Estimates from a network trained on simulations (not calculations).

1. amorphous silicon titanium oxynitride (Ti/(Si+Ti) = 0.4, N/(N+O) = 0.08): ML-r2SCAN (remark: a learned potential made the glass) estimated energy gap including band tails 2.59 eV
2. PtGe (101) (Pnma)/Rb2Te (110) (Fm-3m): ML-r2SCAN+rVV10 with HSE06 band edges (remark: this method failed a lab check) n-type barrier height 0.92 eV